# Estimates from a network trained on simulations (not first-principles results)

| crystal | symmetry | method | result |
|---|---|---|---|
| tetragonal Ir2 La1 V2 | #139 | ML-r2SCAN | bulk modulus 156 GPa |
| Sr3CaCu2O6 | Cm | ML-r2SCAN and HSE06 | ε∞ 4.21 |
| InAlP2(110) with an Y overlayer | - | ML-r2SCAN | interface energy per unit area -3.15 J/m^2 |
| InGaP2(110) with a ScAl3 overlayer | - | ML-r2SCAN | interface energy per unit area 0.37 J/m^2 |